Surrogate-model predictions

According to surrogate r2SCAN+rVV10, VP (10-10)/Cr2AlC (0001) has a W_sep of 4 J/m^2.